Estimated by a model fitted to DFT

ML-estimated HSE06 hybrid DFT predicts that a defect pair of silicon-site zirconium and silicon-site scandium in alpha-quartz SiO₂ has an E_bind ((Sc_Si-Zr_Si)⁻ from Sc_Si⁻ + Zr_Si⁰, positive if bound) of -0.18 eV.

estimated HSE06 hybrid DFT gives a defect pair of silicon-site selenium and silicon-site magnesium in 4H-SiC an E_bind ((Mg_Si-Se_Si)²⁻ from Mg_Si²⁻ + Se_Si⁰, positive if bound) of 0.45 eV.

surrogate HSE06 hybrid DFT gives a defect pair of oxygen-site phosphorus and oxygen-site fluorine in polar orthorhombic HfO₂ (space group Pca2₁) an E_bind ((F_O-P_O)⁴⁺ from F_O⁺ + P_O³⁺, positive if bound) of -0.23 eV.

estimated HSE06 hybrid DFT gives a defect pair of titanium-site zinc and oxygen-site nitrogen in anatase TiO₂ (space group I4₁/amd) an E_bind ((N_O-Zn_Ti)⁵⁺ from N_O⁷⁺ + Zn_Ti²⁻, positive if bound) of 2.45 eV.